These calculated values have been blurred a little, so none is exact

## Ge-I, Sb_Ge substitutional defect as a nearest neighbour of S occupying one Ge site
approximate HSE06 results
binding energy of the complex formed via S_Ge(0) + Sb_Ge(+1) → S_Ge–Sb_Ge(+1): 0.88 eV

## diamond, first-neighbour pair formed by one H atom in an interstitial position and the N_C substitutional defect
approximate HSE06 results
stabilization energy of the pair in N_C(0) + H_i(0) → N_C–H_i(0): 4.51 eV